Estimated by a model fitted to DFT

We ran estimated r²SCAN+rVV10 on the fluorite-type mercuric fluoride (110)/orthorhombic ScAlN₂(010) [wurtzite (10-10)] interface and found that its W_sep is 2.9 J/m2.
When the fcc lead(100)/orthorhombic platinum silicide (100) interface is calculated with estimated r²SCAN+rVV10, the W_sep is 1.8 J/m2.
When the hexagonal magnesium(10-10)/cubic cobalt monosilicide (111) interface is calculated with estimated r²SCAN+rVV10, the W_sep is 2.7 J/m2.
We ran estimated r²SCAN+rVV10 on the bcc lithium(110)/tetragonal Zr₃Te(100) interface and found that its W_sep is 1.5 J/m2.